Approximate values: calculated results with some random noise added.

For the three-dimensional migration energy of interstitial Cl diffusion in bixbyite In2O3 (Ia-3, No. 206, -1 charge state), approximate r²SCAN yields 2.18 eV.
This section concerns Sn-vacancy-assisted migration of Sn-site In in rutile SnO2 (P4_2/mnm, No. 136, -5 charge state) (remark: r2SCAN's barrier changed by -0.46 eV from the smaller supercell to the larger, so it may not be converged in the cell's size; The guest and the vacancy have formal charges of one sign, so they may repel, and be kept together only by the definition), whose three-dimensional migration energy in approximate HSE is 2.32 eV.
Using approximate r²SCAN, we find that the migration energy in the (0 0 1) plane for B migration by the interstitial mechanism in YOF (R-3m, rhombohedral, charge -1) (remark: At the lowest form the closed shell isn't the lowest electronic state) is about 1.1 eV.
Approximate HSE predicts the three-dimensional migration energy for interstitial F diffusion in Si (+1 charge state) (remark: At the lowest form or the saddle a carrier is only weakly bound, and spreads over much of the supercell) to be about 2.21 eV.
The predicted E_m along [0 0 1] for interstitial Al diffusion in α-quartz SiO2 (P3_221, No. 154, +1 charge state), using approximate r²SCAN, is 0.99 eV.
The E_m along [0 0 1] that approximate r²SCAN assigns to Pt migration by the interstitial mechanism in GeO2 (P42/mnm, rutile, charge +2) is 1.72 eV.
Evaluating the E_m along [0 1 0] for interstitial Pd diffusion in orthorhombic YF3 (Pnma, No. 62, neutral) with approximate r²SCAN gives about 0.4 eV.
